# Output of a DFT surrogate for possibly hypothetical materials

Q: What does ML-r²SCAN give for a ZrBa/a-Al₂O₃ gate stack (remark: a learned potential made the glass; this method failed a lab check)?
A: The Φ_m,eff is 3.27 eV.